Estimates from a network trained on simulations for known or invented materials (not simulated directly).

[ML-r2SCAN] orthorhombic AgGa₆Al₃ (Cmc2₁, no. 36), (221) slab: surface energy = 0.6 J/m²
[ML-r2SCAN] tetragonal Ni₅AgP (P4/mmm, no. 123), (111) slab: surface energy = 1.7 J/m²
[ML-r2SCAN] Ba3LaCuAs4 (P2/c), (10-1) surface: surface energy = 0.5 J/m²
[ML-r2SCAN] cubic HoSn₄Ag (F-43m, no. 216), (100) slab: surface energy = 0.5 J/m²